Approximate values from a learned model for real and hypothetical materials:

Na3BN2 (R-3c) / ML-r²SCAN / effective electron mass in the c direction 0.44 m₀
La2HgS4 (I-42d) / ML-r²SCAN / effective electron mass in the c direction 0.44 m₀
NaLiO (Pnma) / ML-r²SCAN / effective electron mass in the c direction 0.49 m₀
K2HfSSe2 (Cmcm) / ML-r2SCAN+rVV10 / effective electron mass in the c direction 0.30 m₀
Li3(CO3)Cl (Fmm2) / ML-r²SCAN / effective electron mass in the c direction 0.81 m₀
Cs2K5O2Cl3 (I4/mmm) / ML-r2SCAN+rVV10 / effective electron mass in the c direction 0.51 m₀
RbAgSiF6 (P2_1/m) / ML-r²SCAN / effective electron mass in the c direction 0.62 m₀
BaPr2NiO5 (Immm) / ML-r2SCAN+U / effective electron mass in the c direction 0.68 m₀
FeSnMoO6 (P4_2nm) / ML-r2SCAN+U / effective electron mass in the c direction 5.8 m₀
CdPdF6 (R-3) / ML-r²SCAN / effective electron mass in the c direction 2.72 m₀
Cs9Na3PaBi3Te17 (P2_1) / ML-r2SCAN+rVV10 / effective electron mass in the c direction 2.66 m₀
LiBIn4S8 (Cmcm) / ML-r²SCAN / effective electron mass in the c direction 0.274 m₀